Estimated by a model fitted to DFT

[ML-estimated HSE] baddeleyite-type hafnia, defect pair of substitutional S on the O site and substitutional Fe on the Hf site (S_O–Fe_Hf) (remark: shallow levels aren't counted): (+5/+7) defect level above the top of the valence band = 0.31 eV
[ML-estimated HSE] bixbyite scandia, defect pair of a Sc-site vacancy and substitutional C on the O site (V_Sc–C_O) (remark: shallow levels aren't counted): (0/+1) defect level above the top of the valence band = 3.45 eV
[ML-estimated HSE] beta-gallium(III) oxide, defect pair of interstitial O and substitutional I on the O site (O_i–I_O) (remark: shallow levels aren't counted): (+1/+2) defect level above the top of the valence band = 1.03 eV
[estimated HSE] hafnon (hafnium silicate), defect pair of substitutional P on the Si site and substitutional Mg on the Hf site (P_Si–Mg_Hf) (remark: shallow levels aren't counted): (+1/+2) defect level above the top of the valence band = 0.05 eV
[ML-HSE] wurtzite beryllium oxide, defect pair of substitutional Y on the Be site and substitutional Te on the O site (Y_Be–Te_O) (remark: shallow levels aren't counted): (+3/+4) defect level above the top of the valence band = 0.05 eV
[surrogate HSE] baddeleyite (zirconium dioxide), defect pair of substitutional Hf on the Zr site and substitutional Ba on the Zr site (Hf_Zr–Ba_Zr) (remark: shallow levels aren't counted): (-2/0) defect level above the top of the valence band = 1.59 eV
[ML-predicted HSE] 4H-silicon carbide, defect pair of substitutional P on the Si site and substitutional Be on the C site (P_Si–Be_C) (remark: shallow levels aren't counted): (0/+1) defect level above the top of the valence band = 0.49 eV
[estimated HSE] 2H-tungsten diselenide, defect pair of substitutional P on the Se site and substitutional N on the Se site (P_Se–N_Se) (remark: shallow levels aren't counted): (-2/-1) defect level above the top of the valence band = 0.61 eV
[ML-predicted HSE] α-quartz germania in P3121, No. 152, defect pair of an interstitial K atom and substitutional La on the Ge site (K_i–La_Ge) (remark: shallow levels aren't counted): (0/+1) defect level above the top of the valence band = 1.38 eV
[surrogate HSE] c-boron nitride, defect pair of substitutional S on the N site and substitutional Hf on the B site (S_N–Hf_B) (remark: shallow levels aren't counted): (+1/+2) defect level above the top of the valence band = 3.6 eV
[ML-estimated HSE] tetragonal STO in I4/mcm, No. 140, defect pair of substitutional N on the O site and substitutional Mn on the Sr site (N_O–Mn_Sr) (remark: shallow levels aren't counted): (+6/+8) defect level above the top of the valence band = 0.45 eV
[ML-predicted HSE] 2H-aluminum nitride, defect pair of substitutional Zn on the Al site and substitutional Ba on the Al site (Zn_Al–Ba_Al) (remark: shallow levels aren't counted): (-1/0) defect level above the top of the valence band = 1.46 eV